| Crystal | Space group | Method | Remark | Result |
|---|---|---|---|---|
| Pnma Ca2Sn(100) with a P2/c InTaO4(010) overlayer | - | ML-r²SCAN+rVV10 with HSE06 band edges | - | valence offset (film less substrate) -4.33 eV |
| Li(110)–CaZrO3(001) (orthorhombic perovskite structure) interface | - | ML-r²SCAN+rVV10 | this method failed a lab check | work of separation 1.18 J/m² |
| (112) BaRhGe2 surface | I-42m | ML-DFT (PBEsol) | - | work function 3.37 eV |
| Sc5Ga3 | I4/mcm | ML-DFT (r2SCAN) | - | shear modulus 44.5 GPa |